Provenance: each value below was estimated by a machine-learned model emulating the named method, and none was calculated or measured. Some random noise has been added.

When P on O's site next to S on O's site in α-quartz SiO2 (P3221) is treated with surrogate DFT-HSE06, the pair binding energy (positive if bound) for neutral defects is about 0.08 eV.
The surrogate DFT-HSE06 number for the association energy (neutral pair from neutral constituents, > 0 is attractive) of interstitial F complexed with a Zr vacancy defect in tetragonal ZrSiO4 (I41/amd) is about 3.6 eV.
Surrogate DFT-HSE06 | the nickel–fluorine complex (Ni_i–F_O) in rhombohedral lanthanum aluminate (R-3c, no. 167) | Eb (neutral pair from neutral constituents, > 0 is attractive) | 0.39 eV
We report the surrogate DFT-HSE06 binding energy (positive if they attract) (between neutral defects) for Au on Hf's site next to Bi on O's site in HfZrO4 (Pc, an ordered alloy) as 4.2 eV.
The binding energy of the complex (positive if bound) for neutral pair from neutral constituents that surrogate DFT-HSE06 assigns to a pair made of a Mn-on-Al substitution and the Al vacancy in rhombohedral lanthanum aluminate is about 0.43 eV.
If surrogate DFT-HSE06 is used for Re on Al's site next to interstitial Sc in wurtzite AlN (P63mc), the resulting binding energy (positive if they attract) (between neutral defects) is 0.9 eV.
For reference, the surrogate DFT-HSE06 E_bind for neutral pair from neutral constituents (isolated defects minus complex) for bromine substituting for oxygen paired with antimony substituting for oxygen in quartz-type GeO2 is 2.47 eV.
At the surrogate DFT-HSE06 level, the binding energy Eb (> 0 is attractive) for neutral defects for the Sc(Zr)–Ca(Si) pair in zircon (ZrSiO4) is about 1.0 eV.
Within the surrogate DFT-HSE06 approximation, the association energy (isolated defects minus complex) for neutral defects for the Co_i–Y_Mo pair in molybdenite (MoS2) (P63/mmc, hexagonal) takes the value about 1.2 eV.
Question: For an Ag–Sb defect pair (Ag_i–Sb_S) in 2H-MoS2 (P63/mmc), what is the association energy (neutral defects, energy released on pairing) in surrogate DFT-HSE06? Answer: about 0.7 eV.
In the surrogate DFT-HSE06 description of the O(i)–W(i) center in ferroelectric orthorhombic HfO2, the binding energy (neutral defects, positive means attraction) is 4.6 eV.
Surrogate DFT-HSE06 predicts the complex binding energy for neutral pair from neutral constituents (positive if bound) for the Bi–Br complex (Bi_C–Br_C) in 3C-silicon carbide to be -0.12 eV.
At the surrogate DFT-HSE06 level, the binding energy Eb (> 0 is attractive) for neutral pair from neutral constituents for the Cr-Br pair (Cr_{Ge}–Br_{O}) in tetragonal GeO₂ is 3.4 eV.
